Values estimated by a neural network for materials that may not exist

rhombohedral RuPdCa2 in R3m, no. 160 was studied in ML-DFT (r2SCAN), where its Poisson ratio (ν) equals 0.32. Within ML-DFT (r2SCAN), monoclinic BaCa(PO4)F in Cc, no. 9 is found to have a frequency of the strongest IR mode of 1067 cm^-1. Zr3Ni2Au3 in P-62m was studied in ML-DFT (r2SCAN), where its C33 equals 201 GPa. tetragonal CoOsRh2 in P4/mmm, no. 123 was studied in ML-DFT (r2SCAN), where its smallest eigenvalue of the unscreened plasma frequency tensor equals 5.0 eV. monoclinic RbBi(CO3)2 in P21, no. 4 was studied in ML-DFT (r2SCAN), where its universal anisotropy index (5G_V/G_R + K_V/K_R − 6) equals 1.5. A (2-1-12) slab of trigonal Sr2(O2)F2 in P31m, no. 157 was studied in ML-DFT (r2SCAN), where its occupied surface-state energy relative to the VBM equals 0.29 eV. Within ML-r2SCAN+U, monoclinic Cs4Na4MnSn3P8O24 in P21/c, no. 14 is found to have a density of 3.7 g/cm3. tetragonal Ba2Pt3Sn4Si in P-4m2, no. 115 was studied in ML-DFT (r2SCAN), where its absorption cross section per particle volume (C_abs/V) for a small sphere immersed in water, 400 to 700 nm equals 22 μm²/μm³. triclinic K4CaP14 in P1, no. 1 was studied in ML-DFT (r2SCAN), where its absolute value of the hydrostatic piezoelectric modulus d_h equals 2.7 pC/N. Within ML-DFT (r2SCAN), a V_S^0 center in cubic K3AsS3 in P213, no. 198 is found to have a change in net magnetic moment per vacancy of 0.00 μB. hexagonal Ba2SrUO6 in P-62c, no. 190 was studied in ML-DFT (r2SCAN), where its predicted direct gap E_g^dir equals 2.4 eV. rhombohedral LuScSO5 in R-3m, no. 166 was studied in ML-hybrid DFT (HSE06), where its electronic part of the polarisability (α_el) equals 11 Å³ per formula unit.